According to ML-r2SCAN, Ru5Ag4Ga (space group P-1) has a single-crystal elastic constant C66 of 60.1 GPa.

At the ML-r2SCAN level, As4 Ti1 Y3 (space group Cmmm) shows a minimum plasma frequency of 3.10 eV.

At the ML-r2SCAN+rVV10 level, Ba1 In2 Sb2 (space group R-3m) shows a single-crystal elastic constant C13 of 25 GPa.

At the ML-r2SCAN+rVV10 level, monoclinic MoO2(100)/PrHg(110) shows a Φ(film) − Φ(substrate) of 1.07 eV.

According to ML-r2SCAN, LiTiO(PaO4) (space group Pnma) has a zero-point energy of 65.4 meV atom⁻¹.

At the ML-r2SCAN level, Sn3 Y8 Zn1 (space group P6_3mc) shows a total density of states (TDOS) at E_F of 0.65 per eV per atom.

At the ML-r2SCAN level, C9 Mn4 Ru8 Ti24 (space group P4/mmm) shows a Fermi-level density of states of 0.367 per eV per atom.

At the ML-HSE06 level, the (110) surface of SrSiP2 (space group Ibam) (from the bulk band edges) shows an electron affinity of 2.37 eV.

At the ML-r2SCAN+rVV10 level, Br2 Cl4 H4 N2 Ta12 (space group P-1) shows an E(VB) − E(VB−1) of 0.077 eV.

According to ML-r2SCAN, Au1 Ir2 Ni1 (space group C2/m) has a spectral width of the indefinite-permittivity range of 0.000 eV.

At the ML-r2SCAN level, Cr1 Pd4 Tc2 (space group C2/m) shows a Ranganathan–Ostoja-Starzewski anisotropy index of 0.85.

According to ML-HSE06, Dy1 O6 Tm3 (space group R3) (remark: 4f levels left out) has a predicted minimum vertical gap between the valence and conduction bands of 5.94 eV.

At the ML-r2SCAN+rVV10 shifted to the HSE06 gap level, Cl6 Cs1 Fr1 Rb4 (space group P-3m1) shows a direct optical absorption onset E_onset at 10 μm⁻¹ of 6.88 eV.

At the ML-r2SCAN+rVV10 level, N2H6CuISe (space group P21/c) shows a valence-band density-of-states effective mass of 5.4 m_0.

According to ML-r2SCAN, Ag2 Ga2 Sn1 (space group C2/m) (remark: probably metallic, and in good metals electrons carry most of the heat) has a lower limit of lattice thermal conductivity of 0.465 W/(m K).

At the ML-r2SCAN level, Co2 Cu1 H1 K2 S4 (space group Aem2) shows a saturation magnetisation μ_0M_s of 0.000 T.

According to ML-r2SCAN, C2 Nb1 Sn2 Ti3 (space group P3m1) has a density of 6.85 g cm⁻³.

At the ML-r2SCAN+rVV10 and r2SCAN level, As1 Ga1 Se3 Te1 (space group P1) shows a polaron binding energy E_pol (electron) of 13 meV.

At the ML-r2SCAN+rVV10 level, a-Zr0.71Si0.29OxNy (N/(N+O) = 0.38) (remark: a learned potential made the glass) shows a ⟨CN_cation⟩ of 5.53.

According to ML-r2SCAN+rVV10 shifted to the HSE06 gap, beta-ZrNBr has a refractive index for 589 nm light polarised parallel to the c-axis of 2.43.

At the ML-r2SCAN level, Au2 Zr7 (space group R3m) shows an E_coh of 5.45 eV/atom.

According to ML-r2SCAN + SOC, Ir1 O6 Ti1 Y1 (space group C2/c) has a r2SCAN+SOC band gap of 0.47 eV.

According to ML-r2SCAN, CaSc2S4 (space group Pnma) has a polaron binding energy E_pol (electron) of 65 meV.

According to ML-r2SCAN shifted to the HSE06 gap, Cs2Ca2Tl4Cd3F16 (space group P-421c) has a refractive index for 589 nm light polarised parallel to the c-axis of 1.71.